Estimated by a model fitted to DFT

Within surrogate HSE06, the B_Hf-Li_Hf pair in baddeleyite-type HfO2 is found to have a charge-conserving binding energy for B_Hf(-1) + Li_Hf(-1) → B_Hf–Li_Hf(-2) of 1.06 eV.